Properties predicted by machine learning for known or invented materials

[ML-r²SCAN+U] Rb3Ni2F7 (space group R3): electron band mass = 14.6 mₑ
[ML-r²SCAN+U] NiTeO4 (space group I41md): electron band mass = 0.32 mₑ
[ML-r2SCAN meta-GGA] LiH2C5O4 (space group P-1): electron band mass = 6.1 mₑ
[ML-r²SCAN+rVV10] Rb2MgGeTe4 (space group I-42m): electron band mass = 0.39 mₑ
[ML-r²SCAN+rVV10] SrGa2Br8 (strontium gallium bromide) (space group P2/c): electron band mass = 0.49 mₑ
[ML-r²SCAN+rVV10] Cs3La2BiSe6 (space group C2/m): electron band mass = 0.84 mₑ
[ML-r2SCAN meta-GGA] Cs2K2RuO4 (cesium potassium ruthenium oxide) (space group C2/m): electron band mass = 14.8 mₑ
[ML-r2SCAN meta-GGA] AgVO2F2 (space group P21/m): electron band mass = 3.3 mₑ